Machine-learning estimates, not calculations

estimated r²SCAN+rVV10 predicts that the Pd3Te2 (021) [Cmcm]/AuSn (10-10) [P6_3/mmc] interface has a work of separation of 1.7 J/m².
estimated r²SCAN+rVV10 gives Im-3m Li(110) on P63/mmc RhTe(10-10) a work of separation of 2 J/m².
estimated r²SCAN+rVV10 predicts that P63/mmc VP(10-10) on Fd-3m HfMo2(111) has a work of separation of 4.2 J/m².
estimated r²SCAN+rVV10 predicts that the ThP (100) [Fm-3m]/BaSb2O6 (11-20) [P-31m] interface (remark: this method failed a lab check: work of separation) has a work of separation of 2.8 J/m².
estimated r²SCAN+rVV10 predicts that the Zr (10-11) [P6_3/mmc]/Pd4S (100) [P-42_1c] interface has a work of separation of 4.6 J/m².
estimated r²SCAN+rVV10 gives P63/mmc Pt2B(0001) on Imma BaAg2(121) a work of separation of 2.4 J/m².
estimated r²SCAN+rVV10 gives the Ge2ON2 (110) [Cmc2_1]/K3P (0001) [P6_3/mmc] interface a work of separation of 1.7 J/m².
estimated r²SCAN+rVV10 predicts that Fddd TiGe2(010) on P-3m1 PtSe2(0001) has a work of separation of 0.6 J/m².
estimated r²SCAN+rVV10 predicts that Im-3m Li(111) on P42/nmc HfO2(001) (remark: this method failed a lab check: work of separation) has a work of separation of 1.3 J/m².
estimated r²SCAN+rVV10 predicts that the YB4 (100) [P4/mbm]/GdTaO4 (010) [P2/c] interface (remark: this method failed a lab check: work of separation) has a work of separation of 1.4 J/m².
estimated r²SCAN+rVV10 predicts that the ZnO (11-20) [P6_3mc]/CsS (011) [Immm] interface has a work of separation of 0.6 J/m².
estimated r²SCAN+rVV10 gives the NdPt2 (110) [Fd-3m]/RbLaSe2 (10-14) [R-3m] interface (remark: this method failed a lab check: work of separation) a work of separation of 1.1 J/m².